Estimated by a model fitted to DFT

| formula | theory | remark | work of separation [J/m²] |
|---|---|---|---|
| P6222 NbGe2(0001) on P42/mnm CoGa3(111) | estimated r²SCAN+rVV10 | - | 2.4 |
| Pt(001)/SnO$_{2}$(101) interface | estimated r²SCAN+rVV10 | this method failed a lab check: a work of adhesion's change between two substrates | 2.1 |